Rough figures, taken from calculations and perturbed at random.

The table lists the approximate r²SCAN partition energy (inside Si0.75Ge0.25 less inside Si) for Si0.75Ge0.25 on (001) Si with Sb substitution for either Ge or Si at the interface (sheet concentration of 1.69×10¹⁴ atoms/cm²) (remark: the alloy is an ordered stand-in) as about 0.0 eV.
Checked the approximate r²SCAN migration barrier (within the (0 0 1) plane) for H interstitial migration in bulk 2H-molybdenum disulfide (+1 charge state) and got 0.73 eV.
Property: binding energy (positive if they attract) (v_O(0) + H_i(-1) → v_O–H_i(-1)); system: the Va_O–H_i center in monoclinic zirconia; approximate PBE0 value: 0.33 eV.
At the approximate r²SCAN level, the free energy of segregation to grain boundaries for Nb in Ni at 900 K is -0.69 eV.
The approximate r²SCAN+rVV10 value of the work of separation for R-3m Pt3Te4(0001) on I41/amd YVO4(100) (remark: this method failed a lab check: work of separation) is 0.19 J/m².
For the transition level above valence band (+2/+1) for the C_N–O_N center in β-silicon nitride (P63/m), the approximate PBE0 value is about 0.51 eV.
Within the approximate r²SCAN+rVV10 with HSE06 band edges approximation, the conduction offset (film less substrate) for F-43m GaP(110) on F-43m GaN(110) takes the value 0.52 eV.
Approximate r²SCAN puts the binding energy (positive if they attract) (v_N(-1) + H_i(-1) → v_N–H_i(-2)) for the Va_N–H_i center in w-aluminum nitride at about 0.51 eV.
With exchange and correlation described by approximate HSE, the shift of the band offsets (Ge less Si) for Pb in place of Ge or Si at the interface of Ge on Si(111) (1.95×10¹⁴ per cm²) is about 0.0 eV.
The upper bound on the migration barrier (in all three dimensions) for Hf interstitial migration in θ-alumina (+2 charge state) (remark: r2SCAN's barrier changed by +0.30 eV from the smaller supercell to the larger, so it may not be converged in the cell's size), according to approximate r²SCAN, is about 2.99 eV.
Checked the approximate PBE0 binding energy (positive if they attract) (Al_Y(0) + F_O(-1) → Al_Y–F_O(-1)) for the Al_Y–F_O center in bixbyite yttrium oxide and got 0.39 eV.
Estimated migration barrier (within the (0 0 1) plane) for K migration by the interstitial mechanism in MoS2 (P63/mmc, bulk 2H, charge +1) (remark: r2SCAN's barrier changed by -0.35 eV from the smaller supercell to the larger, so it may not be converged in the cell's size) (approximate HSE): 1.8 eV.
The approximate r²SCAN value of the migration barrier (in all three dimensions) for vacancy-mediated F diffusion on the N sublattice in rock-salt titanium nitride is 2.8 eV.
